# Values estimated by a neural network for materials that may not exist (not simulated directly)

Compound	Space group	System	Functional	Mean lattice thermal conductivity with one isotope of each element at 300 K by the Boltzmann equation in r2SCAN [W/(m K)]
Na<sub>2</sub>O (sodium oxide)	Fm-3m, no. 225	temperature: 300	ML-DFT-r2SCAN	10.2